Machine-learning estimates, not calculations

formula, space group, system, theory, remark, transition level above valence band (0/-1) [eV]
monoclinic HfO2, No. 14, chromium in an interstitial position neighboring an indium atom occupying a hafnium lattice site, estimated HSE06 hybrid DFT, shallow levels aren't counted, 4.05